| formula | space group | theory | maximum piezoelectric coupling k² for the thickness mode [%] |
|---|---|---|---|
| ErBiO4 | I4122 | ML-r2SCAN+U and HSE06 | 0.0 |
| MgSnS2 | Cm, No. 8 | ML-r2SCAN | 11.4 |
| ScGeSbO6 | P4_2nm, No. 102 | ML-r2SCAN | 0.1 |
| Ba2Li2AsP | P-6m2, No. 187 | ML-r2SCAN+rVV10 and r2SCAN | 0.2 |
| SrBiAlO4 | C2, No. 5 | ML-r2SCAN | 8.7 |
| Cd2Sn2AsP3 | C2 | ML-r2SCAN+rVV10 and r2SCAN | 0.1 |
| ScGeNbO6 | P42nm | ML-r2SCAN | 1.9 |
| SnAl2O4 | Ama2, No. 40 | ML-r2SCAN | 12.7 |